crystal  theory  ideal work of separation (unrelaxed) [J m-2]
IrTe₂–1L PdS₂ interface  ML-r2SCAN+rVV10  0.31
ZrSiSe–1L ZrNCl interface  ML-r2SCAN+rVV10  0.23
Ca₂N–1L GeS interface  ML-r2SCAN+rVV10  2.28
monolayer PtSe2 on Cr(110)  ML-r2SCAN+rVV10  2.25